N-doped Al at 550 K was studied in ML-r2SCAN, where its GB segregation free energy equals -0.36 eV.